Machine-learning estimates, not calculations

cubic CdS(110) covered by orthorhombic Co2Si(100)
functional: estimated r2SCAN+rVV10
remark: this method failed a lab check: work of separation
work of separation: 2.07 J/m²